crystal & space group & functional & result \\
\hline
Mo2 Rh1 Ta5 V2 & R-3m & ML-r2SCAN & E_f -0.2 eV/atom \\
single-layer α-In2Se3 (octahedral In down) in contact with Hf (0001) & - & ML-r2SCAN+rVV10 & Wad (unrelaxed) 6.1 J/m2 \\